Surrogate-model predictions

Within ML-HSE06, Ge substituting for Zr paired with the Si_Hf substitutional defect at nearest-neighbour distance in Hf0.5Zr0.5O2 in hafnia's polar orthorhombic form, with Hf and Zr in alternate (001) planes is found to have a binding energy of the complex formed via Ge_Zr(0) + Si_Hf(+1) → Ge_Zr–Si_Hf(+1) of 0.53 eV.
A Mn_Ga substitution paired with Ti replacing a Ga atom in beta-Ga2O3 was studied in ML-predicted HSE06, where its binding energy of the complex formed via Mn_Ga(+2) + Ti_Ga(+1) → Mn_Ga–Ti_Ga(+3) equals -0.67 eV.
Within ML-estimated HSE06, the nearest-neighbour pair of substitutional Ca on the Ge site and P occupying one Ge site in quartz-type GeO2 (remark: shallow levels aren't counted) is found to have a 0/-1 charge-state transition energy above the VBM of 2.14 eV.
Within ML-estimated r2SCAN, interstitial Fe, q = +2 in ZrO2 (monoclinic) is found to have a hopping barrier for long-range diffusion of 3.09 eV.
Within surrogate HSE06, an interstitial Be atom in the first coordination shell of the Zr-on-La substitution in hexagonal La2O3 is found to have a binding energy (positive if they attract) (Zr_La(+1) + Be_i(+2) → Zr_La–Be_i(+3)) of 0.35 eV.
Within estimated HSE06, a La_B substitution beside Cl on the N site in h-BN is found to have a binding energy in the neutral charge state of 1.95 eV.
A complex of substitutional F on the O sublattice and interstitial Cu in monoclinic HfO2 was studied in ML-estimated HSE06 (remark: shallow levels aren't counted), where its +3/+2 charge-state transition energy above the VBM equals 2.07 eV.
Within ML-predicted HSE06, a complex of germanium in place of one magnesium atom and interstitial nickel in MgO (Fm-3m) is found to have a stabilization energy of the pair in Ge_Mg(+2) + Ni_i(0) → Ge_Mg–Ni_i(+2) of 0.64 eV.
Within ML-estimated HSE06, the Ni_C-H_i complex in 4H-SiC (P63mc) is found to have a defect-pair binding energy for Ni_C(+1) + H_i(+1) → Ni_C–H_i(+2) of 0.45 eV.
Within ML-predicted HSE06, the nearest-neighbour pair of an empty Ga lattice site and a single In atom replacing Ga in wurtzite GaN is found to have a fixed-charge binding energy for In_Ga(0) + v_Ga(-2) → In_Ga–v_Ga(-2) of 0.12 eV.
Within surrogate r2SCAN, the +1 state of interstitially diffusing La in AlAs (F-43m) (zinc-blende) is found to have a long-range migration barrier of 1.56 eV.
A Ge atom occupying a Ga site paired with a Ga vacancy in InGaZnO4 (P2/m) (an ordered alloy) was studied in ML-HSE06, where its binding energy with the Fermi level at the valence band's top equals 0.38 eV.
Within surrogate r2SCAN, Re_int [+3] in TiO2 (anatase) is found to have a migration energy of 1.83 eV.
Within ML-r2SCAN, the +2 state of the interstitial Se atom in SiGe (ordered zinc-blende) is found to have a kinetic barrier to long-range diffusion of 1.45 eV.
Within ML-predicted HSE06, a complex of interstitial Mn and substitutional Ga on the Ge site at nearest-neighbour separation in germanium is found to have a binding energy at E_F = mid-gap of 0.72 eV.
An extra, interstitial nitrogen atom next to a Si_i interstitial in diamond cubic Si (Fd-3m) was studied in ML-estimated HSE06, where its binding energy with pair and constituents neutral equals 3.02 eV.
Mn on Sc's site next to Zr on Sc's site in bixbyite Sc2O3 was studied in ML-estimated HSE06, where its binding energy (positive if they attract) (Mn_Sc(0) + Zr_Sc(+1) → Mn_Sc–Zr_Sc(+1)) equals 0.14 eV.
Within ML-HSE06, substitutional Mo on the W sublattice paired with Nb at a W site in bulk 2H-WS2 is found to have a pair binding energy for a Fermi level at the valence band's top of -0.17 eV.
Within surrogate HSE06, the Y_Al-Cr_i pair in wurtzite AlN (remark: shallow levels aren't counted) is found to have a distance of the 0/-1 level below the conduction band of 0.39 eV.
Be substituting for Y next to C substituting for O in C-type Y2O3 was studied in surrogate HSE06, where its binding energy of the -3 complex equals -0.01 eV.
A single N atom replacing O in the first coordination shell of one As atom in place of a host Al atom in alpha-Al2O3 was studied in ML-estimated HSE06, where its energy lowering upon pairing, As_Al(+2) + N_O(0) → As_Al–N_O(+2) equals 0.6 eV.
Within estimated r2SCAN, Zr_Ag–V_Ag pair in fcc Ag is found to have a migration barrier of 0.82 eV.
The +2 state of Si_int in tetragonal SrTiO3 was studied in ML-predicted HSE06, where its migration barrier equals 1.28 eV.
Within ML-HSE06, Sn on Si's site next to interstitial K in alpha-quartz SiO2 (P3221) (remark: shallow levels aren't counted) is found to have a ε(+1/-1) above the valence band maximum of 4.98 eV.
The La_Sn-Y_Sn complex in rutile SnO2 was studied in ML-estimated HSE06, where its binding energy (positive if they attract) (La_Sn(0) + Y_Sn(0) → La_Sn–Y_Sn(0)) equals 0.76 eV.
Within ML-predicted HSE06, a Mn_i interstitial beside a S_N substitution in β-Si3N4 (P63/m) (remark: shallow levels aren't counted) is found to have a transition level above valence band (-1/-2) of 5.24 eV.
Within estimated hybrid DFT (HSE06), a complex of a vanadium interstitial defect and a Si substitutional on W in 2H-tungsten diselenide is found to have a binding energy Eb (Fermi level at the conduction band minimum, positive if bound) of 1.27 eV.
Within ML-estimated HSE06, Sn replacing a Zn atom beside a Se atom occupying an O site in B4 ZnO (remark: shallow levels aren't counted) is found to have a location of ε(+1/0) above the valence band edge of 2.51 eV.
The F_Sb-Re_Ga complex in zinc-blende GaSb (F-43m) was studied in ML-estimated HSE06, where its binding energy (positive if they attract) (F_Sb(-2) + Re_Ga(0) → F_Sb–Re_Ga(-2)) equals 0.86 eV.
Within ML-estimated HSE06, Li on Al's site next to W on Al's site in rhombohedral LaAlO3 is found to have a binding energy (positive if they attract) (Li_Al(-2) + W_Al(0) → Li_Al–W_Al(-2)) of 0.14 eV.
Within ML-HSE06, the 1NN complex of one Ga atom in place of a host As atom with an extra C atom between lattice sites in zinc-blende GaAs (F-43m) (remark: shallow levels aren't counted) is found to have a position of the +1/0 level above the VBM of 0.13 eV.
F on N's site next to O on N's site in orthorhombic Si2N2O was studied in ML-predicted HSE06, where its Fermi-level-dependent binding energy at the valence band's top equals -1.29 eV.